compound & functional & valence offset (film less substrate) [eV] \\
\hline
cubic strontium sulfide (100)/monoclinic tantalum oxynitride (11-1) heterointerface & ML-r2SCAN+rVV10 with HSE06 band edges & 1.13 \\
F-43m CuBr(110) on P-4m2 AlInAs2(100) [zincblende (110)] & ML-r2SCAN+rVV10 with HSE06 band edges & -0.59 \\
orthorhombic Ca3SiO (001)/cubic indium phosphide (100) heterointerface & ML-r2SCAN+rVV10 with HSE06 band edges & 1.23 \\
loellingite iron diarsenide (001)/cubic sodium fluoride (100) heterointerface & ML-r2SCAN+rVV10 with HSE06 band edges & 4.50 \\
P-4m2 AlInP2(001) [zincblende (100)] on I-42d CuAlTe2(110) & ML-r2SCAN+rVV10 with HSE06 band edges & -0.47 \\
P-AuBr (001)/silica (100) (I-42d) heterointerface & ML-r2SCAN+rVV10 with HSE06 band edges & 3.86 \\
trigonal silica (10-10)/tetragonal bismuth oxyfluoride (001) heterointerface & ML-r2SCAN+rVV10 with HSE06 band edges & -1.07 \\
F-43m YPtSb(110) on P21/c Ba3As14(010) & ML-r2SCAN+rVV10 with HSE06 band edges & 1.25 \\